Surrogate-model predictions for real and hypothetical materials.

ML-r2SCAN+U run on CaMo2O4 in I41/amd, (3 0 1) surface, from the bulk band edges finished: ionization energy = 4.21 eV
ML-RPBE run on Ir15In4 in I-43d, (1 1 1) surface finished: adsorption energy of C by RPBE = 1.44 eV
ML-r²SCAN run on BaCu2F8 in C2, (0 0 1) surface, from the bulk band edges finished: ionization energy = 9.29 eV
ML-r2SCAN+rVV10 run on B2RhS2F19 in R3 finished: shear modulus = 5.0 GPa